Estimates, from a fitted model

Columns: ML-estimated Poisson's ratio; ML-estimated enthalpy of formation from the elements [eV atom⁻¹]; ML-estimated volume per atom [Å³]
Re3Sb7 = 0.26 0.02 22
Ta0.9Nb0.1C0.98 = 0.23 -0.74 11.0
C0.85Ge0.15 = 0.12 0.31 7.5
TbIO = 0.24 -3.0 24
B4CrDy = 0.12 -0.70 9.9
TiNbNi = 0.33 -0.26 15.2
Mn1.071Ag0.02Hg0.0072Mg0.0018Te = 0.31 -0.53 26
Ag2S0.85Se0.15 = 0.41 -0.12 19.3
TbNi3C = 0.33 -0.40 12.6
BN0.8C0.2 = 0.16 -1.1 6.7
LaCr6S8 = 0.27 -1.1 17.3
HfAlCu2 = 0.32 -0.37 14.7
TeNb2O6 = 0.27 -2.3 13.6
LaAl0.48Ni4.52 = 0.31 -0.32 14.6
F2 = 0.27 -0.22 15.2